Values estimated by a neural network for materials that may not exist (not simulated directly).

## monoclinic SbO(PO₄) (C2/c)
ML-r2SCAN results
ε∞ (r2SCAN): 3.00

## monoclinic LiGaO₂ (Cm)
ML-r2SCAN results
ε∞: 3.17

## KCu2Ni2Au2Se5S2 (P-1)
ML-r2SCAN results
ε∞ (r2SCAN): 13.2

## Li2CoFeO4 (P-3m1)
ML-HSE06 results
ε∞: 4.79